{"formula": "Ru3RhAlGe3", "sg": "R3", "case": "(11-23) surface", "xc": "ML-r²SCAN", "surface energy [J/m2]": 1.99}
{"formula": "a-GeSiTeSe (atomic ratio Ge:Si:Te:Se = 5:7:30:58)", "xc": "an ML model of a learned potential", "density [g/cm³]": 4.45}
{"formula": "orthorhombic Zn2ZrGeO6", "sg": "Ima2", "xc": "ML-r²SCAN", "estimated band gap [eV]": 2.99}
{"formula": "orthorhombic La3Pd2 intermetallic", "sg": "Imma", "xc": "ML-r2SCAN+rVV10", "estimated band gap [eV]": 0.00}
{"formula": "orthorhombic TiTa2Mo intermetallic", "sg": "Immm", "case": "(010) face", "xc": "ML-RPBE", "adsorption energy of CO by RPBE [eV]": -2.48}
{"formula": "monoclinic ordered KSi5.5Sn0.5As3", "sg": "C2/c", "xc": "ML-r2SCANh", "remark": "without LO-TO splitting", "highest zone-center phonon [cm-1]": 472}
{"formula": "tetragonal La7Ni3Br12NO", "sg": "P4/mbm", "case": "migration of the oxygen interstitial, path: the easiest", "xc": "ML-r2SCAN on a learned potential's paths", "migration barrier [eV]": 0.86}
{"formula": "ErPO4", "sg": "I41/amd", "case": "Fe on Er's site", "xc": "ML-r2SCAN with HSE06 band edges", "remark": "further charges may be stable; 4f levels left out", "transition level above valence band (+1/0) [eV]": 0.58}
{"formula": "Li2NpUSn3Te3S16", "sg": "P2/m", "xc": "ML-r2SCAN+rVV10", "hole mass [m_e]": 4.3}
{"formula": "cubic Zr2Si2SnCl2O9", "sg": "I213", "case": "oxygen interstitial (O_i), growth conditions giving the lowest defect formation energy", "xc": "ML-r2SCAN with HSE06 band edges", "remark": "further charges may be stable", "formation energy with Fermi level in mid gap [eV]": 3.04}
{"formula": "a-BaTeSe (atomic ratio Ba:Te:Se = 31:4:65)", "xc": "ML-r²SCAN", "remark": "a learned potential made the glass", "static dielectric constant": 16.0}
{"formula": "trigonal copper cadmium mercury telluride (CuCdHgTe3)", "sg": "P-3m1", "case": "(0001) face", "xc": "ML-r2SCAN+rVV10", "surface energy [J/m2]": 0.19}